A machine-learned model estimated all of the following values to approximate the stated functional; they are not calculations or measurements. Some random noise has been added.

As for In on the Si sublattice adjacent to the Ta_i defect in SiGe, ordered as zinc blende (the real alloy is random), the pair binding strength (energy by which the neutral pair lies below its separate neutral constituents) with estimated HSE06 comes out at 1.5 eV.
What does estimated HSE06 give for the neutral binding energy (referenced to the two isolated neutral defects, positive if pairing is favoured) of Ni occupying one Si site next to a vacancy left by a missing Si atom in SiGe, ordered as zinc blende (the real alloy is random)? 0.43 eV.
For reference, the estimated HSE06 pair stabilization energy (energy saved by combining two neutral defects into a neutral complex) for the nearest-neighbour configuration of Cl substituting for Ge and the Mn interstitial in Ge is 1.6 eV.
[estimated HSE06] The defect binding energy (pair and separate parts all uncharged, positive means bound) for substitutional B on the Ge site paired with Ga on the Si sublattice at nearest-neighbour distance in SiGe, ordered as zinc blende (the real alloy is random) is 0.1 eV.
